A fitted model's guesses for known or invented materials (not simulated directly)

With ML-DFT (r2SCAN), we obtain for Y2IrPdC (P4/mmm) a predicted E_g of 0.00 eV.